Neural-network predictions for known or invented materials (not calculations):

At the ML-r2SCAN+rVV10 with HSE06 band edges level, tetragonal AlGaAs₂(100) [zincblende (110)] grown on rhombohedral GeSb₂Te₄(0001) shows a VBM of AlGaAs₂ relative to GeSb₂Te₄ of -0.34 eV.
At the ML-r2SCAN+rVV10 with HSE06 band edges level, cubic PbTiO₃(100) grown on orthorhombic Cs₂Se₃(010) shows a VBM of PbTiO₃ relative to Cs₂Se₃ of -0.95 eV.
At the ML-r2SCAN+rVV10 with HSE06 band edges level, Pnma GdScO3(001) on F-43m YNiBi(110), fit 2 (remark: 4f levels left out) shows a VBM of GdScO₃ relative to YNiBi of -3.70 eV.
According to ML-r2SCAN+rVV10 with HSE06 band edges, cubic Rb₂TeCl₆(100) grown on tetragonal Nd₂O₂Te(103) (remark: 4f levels left out) has a VBM of Rb₂TeCl₆ relative to Nd₂O₂Te of -2.39 eV.
According to ML-r2SCAN+rVV10 with HSE06 band edges, rhombohedral KNdTe₂(101̄4) grown on trigonal BiPO₄(101̄0) (remark: 4f levels left out) has a VBM of KNdTe₂ relative to BiPO₄ of 3.21 eV.
According to ML-r2SCAN+rVV10 with HSE06 band edges, orthorhombic YF₃(010) grown on hexagonal AlN(112̄0) has a VBM of YF₃ relative to AlN of -4.26 eV.
According to ML-r2SCAN+rVV10 with HSE06 band edges, R-3m NaHoS2(10-14) on Fd-3m Si(100), fit 2 (remark: 4f levels left out) has a VBM of NaHoS₂ relative to Si of -2.01 eV.
At the ML-r2SCAN+rVV10 with HSE06 band edges level, P4/nmm BaHCl(001) on Fm-3m BaO(100), fit 2 shows a VBM of BaHCl relative to BaO of -2.27 eV.
At the ML-r2SCAN+rVV10 with HSE06 band edges level, rhombohedral KLaO₂(101̄4) grown on orthorhombic MgGeN₂(010) shows a VBM of KLaO₂ relative to MgGeN₂ of -0.96 eV.
According to ML-r2SCAN+rVV10 with HSE06 band edges, R-3m RbNdS2(10-14) on I4/mmm Rb2CaH4(001) (remark: 4f levels left out) has a VBM of RbNdS₂ relative to Rb₂CaH₄ of 0.70 eV.
According to ML-r2SCAN+rVV10 with HSE06 band edges, TiO₂(110) (P4₂/mnm) grown on TiO₂(101) (P4₂/mnm) has a VBM of the film relative to the substrate of -0.21 eV.
According to ML-r2SCAN+rVV10 with HSE06 band edges, R-3m BaTiF6(11-20) on P63mc CdS(10-10) has a VBM of BaTiF₆ relative to CdS of -4.31 eV.
At the ML-r2SCAN+rVV10 with HSE06 band edges level, apatite Ca₅P₃O₁₂F(112̄0) grown on cubic Si(110), fit 3 shows a VBM of Ca₅P₃O₁₂F relative to Si of -3.66 eV.
At the ML-r2SCAN+rVV10 with HSE06 band edges level, cubic SrF₂(110) grown on cubic Si(100) shows a VBM of SrF₂ relative to Si of -5.87 eV.
According to ML-r2SCAN+rVV10 with HSE06 band edges, kesterite-type Cu₂ZnSnS₄(100) grown on cubic BaSnO₃(100) has a VBM of Cu₂ZnSnS₄ relative to BaSnO₃ of 1.43 eV.
According to ML-r2SCAN+rVV10 with HSE06 band edges, rhombohedral RbYS₂(0001) grown on monoclinic PbTi₃O₇(001) has a VBM of RbYS₂ relative to PbTi₃O₇ of 2.37 eV.
At the ML-r2SCAN+rVV10 with HSE06 band edges level, P42/mnm SnO2(110) on R-3m ScAlCO(01-12) shows a VBM of SnO₂ relative to ScAlCO of -3.40 eV.
At the ML-r2SCAN+rVV10 with HSE06 band edges level, rhombohedral Sb₂TeSe₂(0001) grown on cubic Si(100) shows a VBM of Sb₂TeSe₂ relative to Si of 0.13 eV.
At the ML-r2SCAN+rVV10 with HSE06 band edges level, orthorhombic ScAlN₂(100) [wurtzite (11-20)] grown on trigonal BiPO₄(101̄0) shows a VBM of ScAlN₂ relative to BiPO₄ of 1.83 eV.
According to ML-r2SCAN+rVV10 with HSE06 band edges, I4/mcm Ba3SiO5(112) on R-3m Ba3V2O8(01-12) has a VBM of Ba₃SiO₅ relative to Ba₃V₂O₈ of 2.19 eV.
According to ML-r2SCAN+rVV10 with HSE06 band edges, trigonal CaI₂(0001) grown on tetragonal BaWO₄(112), fit 2 has a VBM of CaI₂ relative to BaWO₄ of 1.22 eV.
At the ML-r2SCAN+rVV10 with HSE06 band edges level, R-3 CaSnO3(0001) on P3121 GeO2(10-10) shows a VBM of CaSnO₃ relative to GeO₂ of 0.74 eV.
At the ML-r2SCAN+rVV10 with HSE06 band edges level, cubic ZnSe(111)A grown on orthorhombic Na₂PtO₂(001) shows a VBM of ZnSe relative to Na₂PtO₂ of -0.21 eV.
According to ML-r2SCAN+rVV10 with HSE06 band edges, orthorhombic BaB₂Se₆(001) grown on cubic Ge(100) has a VBM of BaB₂Se₆ relative to Ge of -1.49 eV.